Surrogate-model predictions

Crystal & Space group & Case & Method & Remark & Result \\
\hline
fluorite CaF2 & - & substitutional Cu on the Ca site next to a single P atom replacing F & ML-HSE06 & shallow levels aren't counted & transition level above valence band (+1/0) 4.37 eV \\
wurtzite BeO & - & first-neighbour pair formed by C at a site normally held by Be and a single I atom replacing O & ML-estimated HSE06 & - & complex binding energy, C_Be(+2) + I_O(+1) → C_Be–I_O(+3) -0.31 eV \\
HfSiO4 & I41/amd & complex of a Ga atom occupying a Si site and interstitial F & ML-HSE06 & shallow levels aren't counted & thermodynamic 0/-1 level above the valence band 1.55 eV \\
monoclinic HfO2 & P21/c & complex of a Ti_Hf substitution and a Fe atom at an interstitial site & estimated HSE06 & shallow levels aren't counted & transition level above valence band (+1/0) 3.32 eV \\